Surrogate-model predictions

With ML-predicted HSE06 hybrid DFT, we obtain for In migration by the vacancy mechanism in SiC in P63mc (4H, on Si's site, paired with a vacancy of Si, charge 0) a migration barrier of 6.24 eV.